Task: estimate the ML-r2SCAN+rVV10 result for the (10-11) facet of SrAl2Ge2 (#164).
Answer: E_vac − E_F 3.38 eV

Task: estimate the ML-DFT (r2SCAN) result for Hf2Ti3Si4 (P21/c).
Answer: elastic shear modulus 112 GPa

Task: estimate the ML-r2SCAN+rVV10 with HSE06 band edges result for Fm-3m Rh(100) on Cmcm YBO3(100) (remark: this method failed a lab check).
Answer: E_c − E_F at the interface 3.55 eV

Task: estimate the ML-r2SCAN+rVV10 result for Ba2La3YSiSe10 (Pbca).
Answer: electron effective mass 1.25 mₑ

Q: What does ML-RPBE give for the (100) facet of Y5MgRh6 (#69)?
A: The DFT-RPBE adsorption energy E_ads of H is -0.75 eV.

Q: What does an ML model of the study of adsorption in HSE06+D4 (starting from r2SCAN's structures) give for the (010) facet of Mg2NiNb2O8 (#15)?
A: The HSE06-D4 E_ad of O is 3.09 eV.

Q: What does ML-r2SCAN+rVV10 give for ZnInSbSe (#160)?
A: The κ_L (avg., isotopically pure, 300 K, r2SCAN-BTE) is 4.9 W/m-K.

Task: estimate the ML-DFT (r2SCAN) result for BaAu3GaAl (#63).
Answer: plasma frequency 3.83 eV

Task: estimate the ML-DFT (r2SCAN) result for Mg2Sc2Ir3 (R-3m).
Answer: bulk modulus B 120 GPa

Q: What does ML-DFT (r2SCAN) give for Ba2WO2N2 (P21/c) (at 300 K)?
A: The phonon thermal conductivity of the isotopically pure crystal is 1.42 W/m-K.

Q: What does ML-DFT (r2SCAN) give for SrInSiH (#156)?
A: The hole effective mass is 0.33 mₑ.

Q: What does ML-RPBE give for the (100) facet of LuGaO3 (#62)?
A: The DFT-RPBE CO adsorption energy is -0.45 eV.

Q: What does ML-HSE06 + SOC give for GaP0.6875Sb0.3125/In0.1875Al0.8125P on GaAs0.75P0.25(001) (remark: this method failed a lab check)?
A: The valence band lineup (first layer measured from the second layer) is 1.15 eV.

Q: What does an ML model of a learned potential give for Si34.1Sr2.2O50.3N13.4 glass?
A: The mass per unit volume is 2.57 g/cm³.

Task: estimate the ML-r2SCAN+rVV10 result for Rb4Sn2H5IBrCl5 (#51).
Answer: electron effective mass 0.76 mₑ

Q: What does ML-RPBE give for the (10-10) surface of CaCu2Al3 (P6/mmm)?
A: The DFT-RPBE adsorption energy E_ads of C is 2.64 eV.

Q: What does ML-DFT (r2SCAN) give for the Mo host with Tl solute at T = 500 K?
A: The ΔG_seg (bulk → GB) is -1.38 eV.

Task: estimate the ML-DFT (r2SCAN) result for TiRuS3 (#33).
Answer: electron effective mass 1.64 mₑ

Task: estimate the ML-r2SCAN+rVV10 with HSE06 band edges result for monolayer arsenene on Ir(100) (remark: this method failed a lab check).
Answer: E_c − E_F at the interface 0.95 eV

Task: estimate the ML-DFT (r2SCAN) result for AcNi3Ge6N (#166).
Answer: elastic shear modulus 57 GPa

Task: estimate the ML-DFT (r2SCAN) result for Sc2(SeO3)3 (#176).
Answer: hole effective mass 8.7 mₑ

Q: What does ML-DFT (r2SCAN) give for NbMnAg14 (#123)?
A: The formation energy from the elements is 0.08 eV/atom.

Q: What does ML-DFT (r2SCAN) give for a dilute Ba solute in W (Im-3m)?
A: The impurity solution energy relative to its pure element is 7.27 eV.

Task: estimate the ML-r2SCAN+rVV10 result for Tl4SnSI6Cl2 (#128).
Answer: hole effective mass 0.57 mₑ

Q: What does ML-DFT (r2SCAN) give for the (110) facet of Be4GeP4 (#215)?
A: The surface energy γ is 0.79 J/m2.

Task: estimate the ML-r2SCAN+rVV10 with HSE06 band edges result for In (101)/1L PdSe2 (remark: this method failed a lab check).
Answer: E_c − E_F at the interface 0.61 eV

Q: What does ML-r2SCAN, quasi-harmonic to first order give for Ba2NaB6C32N16 (#25)?
A: The α_V/3 at 300 K (r2SCAN) is 5.4 ppm/K.

Q: What does ML-HSE06 + SOC give for the interface of InGaP (In content 56.25%) with InGaP (In content 12.5%) on a (001) In0.125Ga0.875As substrate (remark: this method failed a lab check)?
A: The valence band lineup (first layer measured from the second layer) is -0.18 eV.

Q: What does ML-DFT (r2SCAN) give for SrWO4 (#88)?
A: The κ_L (avg., isotopically pure, 300 K, r2SCAN-BTE) is 3.3 W/m-K.

Task: estimate the ML-DFT (r2SCAN) result for LaIrZnGe (#160).
Answer: estimated energy band gap 0.00 eV

Task: estimate the ML-hybrid DFT (HSE06) result for GdO(NO3) (#54).
Answer: optical permittivity ε_opt 3.19

Q: What does ML-DFT (r2SCAN) give for TlInSe2 (Cc)?
A: The r2SCAN high-frequency relative permittivity is 7.96.